Machine-learning estimates for real and hypothetical materials:

Crystal & Functional & Remark & Estimated Tauc gap [eV] \\
\hline
non-crystalline Ta₀.₆₄Bi₀.₃₆O₀.₈₈N₀.₈₄ & ML-r2SCAN with HSE06's shift & a learned potential made the glass; this method failed a lab check & 2.91 \\